monoclinic Zr6As5 (space group C2/m, monoclinic) by ML-r²SCAN, quasi-harmonic to first order → αV/3 at 300 K (r2SCAN) 8.8 ×10⁻⁶ K⁻¹
Hf4Ni2B2Os2C3 (space group P4/mbm) by ML-r²SCAN, quasi-harmonic to first order → αV/3 at 300 K (r2SCAN) 6.3 ×10⁻⁶ K⁻¹
tetragonal BaAu2O4 (space group I41/a, tetragonal) by ML-r²SCAN → direction-averaged coefficient of linear thermal expansion (CLTE) at 300 K 8.0 ×10⁻⁶ K⁻¹
Hf4N (space group Cmce) by ML-r²SCAN → direction-averaged coefficient of linear thermal expansion (CLTE) at 300 K 6.2 ×10⁻⁶ K⁻¹
Li3S2Sc4 (space group P63/mmc) by ML-r²SCAN, quasi-harmonic to first order → αV/3 at 300 K (r2SCAN) 17.8 ×10⁻⁶ K⁻¹
monoclinic LaSiBMo2 (space group Cm, monoclinic) by ML-r²SCAN → direction-averaged coefficient of linear thermal expansion (CLTE) at 300 K 6.3 ×10⁻⁶ K⁻¹
tetragonal Ag2In2TiTe4 (space group P42/mcm, tetragonal) by ML-r²SCAN → direction-averaged coefficient of linear thermal expansion (CLTE) at 300 K 21.8 ×10⁻⁶ K⁻¹
Cu2HgGeTe4 (space group I-42m) by ML-r²SCAN+rVV10, quasi-harmonic to first order → αV/3 at 300 K (r2SCAN) 9.5 ×10⁻⁶ K⁻¹
Fe2Si3 (space group Cm) by ML-r²SCAN, quasi-harmonic to first order → αV/3 at 300 K (r2SCAN) 7.6 ×10⁻⁶ K⁻¹
tetragonal UIrTe2 (space group P4/nmm, tetragonal) by ML-r²SCAN, quasi-harmonic to first order → αV/3 at 300 K (r2SCAN) 14.9 ×10⁻⁶ K⁻¹
Th3B2C3N (space group I41/amd) by ML-r²SCAN+rVV10 → direction-averaged coefficient of linear thermal expansion (CLTE) at 300 K 6.3 ×10⁻⁶ K⁻¹
orthorhombic HfAs2O5 (space group Pbcn, orthorhombic) by ML-r²SCAN, quasi-harmonic to first order → αV/3 at 300 K (r2SCAN) 4.6 ×10⁻⁶ K⁻¹
tetragonal BaCo2Si2 (space group I4/mmm, tetragonal) by ML-r²SCAN, quasi-harmonic to first order → αV/3 at 300 K (r2SCAN) 10.4 ×10⁻⁶ K⁻¹
Tb3InSe6 (space group Pnnm) by ML-r²SCAN, quasi-harmonic to first order → αV/3 at 300 K (r2SCAN) 13.0 ×10⁻⁶ K⁻¹
hexagonal Cs6WP4 (space group P63mc, hexagonal) by ML-r²SCAN → direction-averaged coefficient of linear thermal expansion (CLTE) at 300 K 23.7 ×10⁻⁶ K⁻¹
monoclinic Cs7Rb7Sr16Mg18 (space group P2/m, monoclinic) by ML-r²SCAN, quasi-harmonic to first order → αV/3 at 300 K (r2SCAN) 25.4 ×10⁻⁶ K⁻¹
tetragonal CaRu2C2 (space group I4mm, tetragonal) by ML-r²SCAN, quasi-harmonic to first order → αV/3 at 300 K (r2SCAN) 6.5 ×10⁻⁶ K⁻¹
orthorhombic Ca2ScSi4 (space group Immm, orthorhombic) by ML-r²SCAN, quasi-harmonic to first order → αV/3 at 300 K (r2SCAN) 13.5 ×10⁻⁶ K⁻¹
cubic Cu5Ti (space group F-43m, cubic) by ML-r²SCAN, quasi-harmonic to first order → αV/3 at 300 K (r2SCAN) 14.0 ×10⁻⁶ K⁻¹
triclinic Lu3In3Ag9O13 (space group P-1, triclinic) by ML-r²SCAN, quasi-harmonic to first order → αV/3 at 300 K (r2SCAN) 7.0 ×10⁻⁶ K⁻¹
orthorhombic Zn2Be2SeS3 (space group Pmn21, orthorhombic) by ML-r²SCAN, quasi-harmonic to first order → αV/3 at 300 K (r2SCAN) 7.9 ×10⁻⁶ K⁻¹
orthorhombic NaBaAgSiO4 (space group P212121, orthorhombic) by ML-r²SCAN, quasi-harmonic to first order → αV/3 at 300 K (r2SCAN) 14.4 ×10⁻⁶ K⁻¹
Al2Cd3F12 (space group Pnnm) by ML-r²SCAN, quasi-harmonic to first order → αV/3 at 300 K (r2SCAN) 10.4 ×10⁻⁶ K⁻¹
orthorhombic Gd9Y3Ta4Cd6O34 (space group Cmc21, orthorhombic) by ML-r²SCAN, quasi-harmonic to first order → αV/3 at 300 K (r2SCAN) 7.3 ×10⁻⁶ K⁻¹
monoclinic ScSiO3 (space group P21/c, monoclinic) by ML-r²SCAN → direction-averaged coefficient of linear thermal expansion (CLTE) at 300 K 5.5 ×10⁻⁶ K⁻¹
Hf5Au4 (space group I4/mmm) by ML-r²SCAN, quasi-harmonic to first order → αV/3 at 300 K (r2SCAN) 9.5 ×10⁻⁶ K⁻¹
rhombohedral Hf5Ti10N14 (space group R3m, rhombohedral) by ML-r²SCAN → direction-averaged coefficient of linear thermal expansion (CLTE) at 300 K 7.4 ×10⁻⁶ K⁻¹
hexagonal SrMgPt (space group P-62m, hexagonal) by ML-r²SCAN → direction-averaged coefficient of linear thermal expansion (CLTE) at 300 K 14.8 ×10⁻⁶ K⁻¹
tetragonal Y5RhAu9 (space group I4, tetragonal) by ML-r²SCAN, quasi-harmonic to first order → αV/3 at 300 K (r2SCAN) 13.1 ×10⁻⁶ K⁻¹
monoclinic Zr4NbC5 (space group C2, monoclinic) by ML-r²SCAN → direction-averaged coefficient of linear thermal expansion (CLTE) at 300 K 6.1 ×10⁻⁶ K⁻¹
cubic Li3NbS4 (space group I-43m, cubic) by ML-r²SCAN+rVV10, quasi-harmonic to first order → αV/3 at 300 K (r2SCAN) 26.2 ×10⁻⁶ K⁻¹
tetragonal As (space group I4mm, tetragonal) by ML-r²SCAN → direction-averaged coefficient of linear thermal expansion (CLTE) at 300 K 15.1 ×10⁻⁶ K⁻¹